Estimated by a model fitted to DFT

estimated r²SCAN predicts that Sn interstitial migration in 3C-SiC (neutral charge state) has a migration barrier of 2.25 eV.
ML-predicted HSE predicts that Br replacing O neighboring a native Hf interstitial (Br_{O}–Hf_{i}) in orthorhombic HfO2 (Pca21) (remark: shallow levels aren't counted) has a transition level above valence band (-1/-2) of 5.3 eV.